formula, space group, case, functional, remark, result
C₆H₉NO₄, "R3m, #160", -, ML-r²SCAN, without LO-TO splitting, highest-frequency Γ mode without LO–TO splitting 3243 cm⁻¹
amorphous Ge₀.₂₇As₀.₂₁Te₀.₅₂, -, -, ML-r²SCAN, a learned potential made the glass, zero-frequency dielectric constant 22.4
PbMgSeS, "P-1, #2", -, ML-r²SCAN, -, valence-band hole effective mass 0.59 m_e
junction between ZnMgS (Zn content 68.75%) and ZnSe on a (001) GaAs substrate, -, -, ML-HSE06 + spin-orbit coupling, this method failed a lab check, valence band lineup (Zn₀.₆₈₇₅Mg₀.₃₁₂₅S measured from ZnSe) -0.81 eV
strontium aluminum germanide SrAl₂Ge₂, "P-3m1, #164", "neutral V_Al center, Al-rich", ML-r²SCAN, -, formation energy 2.22 eV
ZnCuAgSiTe₄, "I-4, #82", (110) surface plane, ML-RPBE, -, RPBE ΔE_ads(*H) 0.38 eV
ScHfTeC, "Immm, #71", -, ML-r²SCAN, -, intrinsic resistivity at 300 K 36.9 uOhm cm
rubidium diselenite (Rb₂Se₂O₅), "P1, #1", -, ML-r2SCAN+rVV10, -, estimated bandgap energy 3.88 eV
LiBaGaSb2, I-4m2, -, ML-HSE06, -, estimated bandgap energy 0.00 eV
Nb, Im-3m, dilute Te solute, ML-r²SCAN, -, solution energy referenced to the solute's elemental chemical potential -0.65 eV
hafnium oxide Hf₃O, "R-3m, #166", -, ML-PBEsol, -, bulk modulus B0 159 GPa
SrMg(CO3)2, R-3, Cl on O's site, ML-r2SCAN with HSE06 band edges, further charges may be stable, transition level ε(-1/0) measured from the VBM 4.21 eV
C₃₄H₃₀O₄S₂, "P-1, #2", -, ML-r2SCAN+rVV10, -, formation enthalpy -0.10 eV per atom
manganous sulfate (MnSO₄), "I4₁md, #109", "neutral V_O center, O-rich", ML-r²SCAN, -, formation energy 2.14 eV
Si17H16N2O4S, P-1, -, ML-r2SCAN+rVV10, -, valence-band hole effective mass 3.9 m_e
intermetallic YAg, "Cmcm, #63", -, ML-r²SCAN, -, ωp 3.65 eV
junction between AlGaN (Al content 6.25%) and MgZnO (Mg content 37.5%) on a (0001) GaN substrate, -, -, ML-HSE06 + spin-orbit coupling, this method failed a lab check, conduction band lineup (Mg₀.₃₇₅Zn₀.₆₂₅O measured from Al₀.₀₆₂₅Ga₀.₉₃₇₅N) 0.07 eV
FeV₄AlLiSe₁₀, "I4/mmm, #139", -, ML-r2SCAN+rVV10, -, estimated bandgap energy 0.00 eV
Ni on O-terminated diamond(001), -, -, ML-r2SCAN with HSE06 band edges, this method failed a lab check, barrier height ΦBn 3.48 eV
MnCdSiO₅, "C2/c, #15", "neutral V_O center, O-rich", ML-r²SCAN, -, formation energy 2.51 eV
cadmium strontium oxide CdSr₄O₅, "R3, #146", -, ML-r2SCANh, -, optical dielectric constant 3.61
actinium tantalum oxide Ac₅Ta₂O₁₂, "C2/m, #12", -, ML-r²SCAN, -, valence-band hole effective mass 9.1 m_e
CsIn5S6, P-3m1, -, ML-r2SCAN+rVV10, -, estimated bandgap energy 1.42 eV
junction between AlGaAs (Al content 75%) and AlGaAs (Al content 81.25%) on a (001) GaAs substrate, -, -, ML-HSE06 + spin-orbit coupling, this method failed a lab check, valence band lineup (Al₀.₇₅Ga₀.₂₅As measured from Al₀.₈₁₂₅Ga₀.₁₈₇₅As) 0.04 eV